{"formula": "ErSb deposited on 3C-SiC (110)", "xc": "ML-r2SCAN", "energy per unit interface area [J/m2]": 2.4}
{"formula": "ScIr2 deposited on InP (100)", "xc": "ML-r2SCAN", "energy per unit interface area [J/m2]": 0.1}
{"formula": "LaH2 deposited on Cd2SeTe (110)", "xc": "ML-r2SCAN", "energy per unit interface area [J/m2]": -1.3}
{"formula": "Bi deposited on Ga2AsSb (001)", "xc": "ML-r2SCAN", "energy per unit interface area [J/m2]": 0.5}
{"formula": "IrSn deposited on AlN (10-10)", "xc": "ML-r2SCAN", "energy per unit interface area [J/m2]": 2.3}
{"formula": "FeAs deposited on 6H-SiC (0001)", "xc": "ML-r2SCAN", "energy per unit interface area [J/m2]": 2.0}
{"formula": "CrGe deposited on Ge (100)", "xc": "ML-r2SCAN", "energy per unit interface area [J/m2]": 1.5}
{"formula": "ScB2 deposited on InGaAs2 (110)", "xc": "ML-r2SCAN", "energy per unit interface area [J/m2]": 1.0}
{"formula": "Zr3Cu4Si2 deposited on AlGaN2 (000-1)", "xc": "ML-r2SCAN", "energy per unit interface area [J/m2]": -0.4}
{"formula": "VN on BeTe(001)", "xc": "ML-r2SCAN", "energy per unit interface area [J/m2]": 0.6}
{"formula": "NbAu2 on Si(001)", "xc": "ML-r2SCAN", "energy per unit interface area [J/m2]": 0.9}
{"formula": "TiCu deposited on diamond (100)", "xc": "ML-r2SCAN", "energy per unit interface area [J/m2]": 2.5}
{"formula": "Be on 6H-SiC(000-1)", "xc": "ML-r2SCAN", "energy per unit interface area [J/m2]": 2.1}
{"formula": "AgZn deposited on Si (110)", "xc": "ML-r2SCAN", "energy per unit interface area [J/m2]": 1.0}
{"formula": "Re3B deposited on c-BN (110)", "xc": "ML-r2SCAN", "energy per unit interface area [J/m2]": 4.5}
{"formula": "Ca2In deposited on CdSe (10-10)", "xc": "ML-r2SCAN", "energy per unit interface area [J/m2]": -2.4}
{"formula": "VIr3 deposited on InAlP2 (001)", "xc": "ML-r2SCAN", "energy per unit interface area [J/m2]": 0.8}
{"formula": "MoRh3 deposited on SiGe (100)", "xc": "ML-r2SCAN", "energy per unit interface area [J/m2]": -0.6}
{"formula": "ZrSi deposited on β-Ga2O3 (-201)", "xc": "ML-r2SCAN", "energy per unit interface area [J/m2]": -2.3}
{"formula": "ZrC deposited on Ga2AsP (001)", "xc": "ML-r2SCAN", "energy per unit interface area [J/m2]": 0.3}
{"formula": "AuSn deposited on AlP (110)", "xc": "ML-r2SCAN", "energy per unit interface area [J/m2]": 0.9}
{"formula": "V3Si on AlGaSb2(110)", "xc": "ML-r2SCAN", "energy per unit interface area [J/m2]": 1.2}
{"formula": "NiAl deposited on c-BN (001)", "xc": "ML-r2SCAN", "energy per unit interface area [J/m2]": 3.8}
{"formula": "In deposited on O-terminated diamond (100)", "xc": "ML-r2SCAN", "energy per unit interface area [J/m2]": -2.3}
{"formula": "Tm deposited on AlGaAs2 (110)", "xc": "ML-r2SCAN", "energy per unit interface area [J/m2]": -2.8}
{"formula": "TaAl3 on BP(001)", "xc": "ML-r2SCAN", "energy per unit interface area [J/m2]": 1.6}
{"formula": "TiGe2 on CdZnTe2(110)", "xc": "ML-r2SCAN", "energy per unit interface area [J/m2]": 1.0}
{"formula": "Dy on SiGe(001)", "xc": "ML-r2SCAN", "energy per unit interface area [J/m2]": -2.5}
{"formula": "Ca5Si3 deposited on AlN (0001)", "xc": "ML-r2SCAN", "energy per unit interface area [J/m2]": 1.5}
{"formula": "ZrC deposited on ZnTe (110)", "xc": "ML-r2SCAN", "energy per unit interface area [J/m2]": 0.6}
{"formula": "VSi2 on InAlAs2(110)", "xc": "ML-r2SCAN", "energy per unit interface area [J/m2]": 1.7}
{"formula": "YNi deposited on CdSe (0001)", "xc": "ML-r2SCAN", "energy per unit interface area [J/m2]": -1.5}